Estimates, from a fitted model

Here, SiAg8Se6 (Pna21) has an ML-estimated Debye temperature Θ_D of 150 K.

Room-temperature ML-estimated Debye temperature θ_D of NaEr3Ag2 (Cmcm): 147 kelvin

# room-temperature ML-estimated Debye temperature for ScPPt
value = '340 K'

The ML-estimated Debye temperature of SrPNi2.04Pb0.96 is 278 K at ambient temperature.

Table 1. Selected properties of WSb2. ML-estimated Debye temperature: 294 K

Furthermore, MgScAl exhibits an ML-estimated Debye temperature of 503 K.

Similarly, the ML-estimated Debye temperature of SrSb2Rh is 237 K.

// TbGe2Ir2: ML-estimated θ_D is 270 kelvin